Surrogate-model predictions

film of CoAl (110) on LaAlO3 (11−20) / surrogate r2SCAN+rVV10 (remark: this method failed a lab check: a work of adhesion's change between two substrates) / work of separation: 1.33 J/m²